Estimates for ideal, clean interfaces

Pm-3m SmRh(100) deposited on C2/m TaSb2(20-1) by surrogate r2SCAN+rVV10 → work of separation 2.83 J/m²
P42/mnm IrO2(100) deposited on Pnma GeS(100) by surrogate r2SCAN+rVV10 (remark: this method failed a lab check: work of separation) → work of separation 1.68 J/m²
P4/mbm Mo3B2(201) on F-43m ZnTe(110) by surrogate r2SCAN+rVV10 (remark: this method failed a lab check: work of separation) → work of separation 1.63 J/m²
Ga(010) on Ta-ended TaN(0001) (ε-TaN structure) by surrogate r2SCAN+rVV10 (remark: this method has passed no lab check, and failed one on pairs that react) → work of separation 4.15 J/m²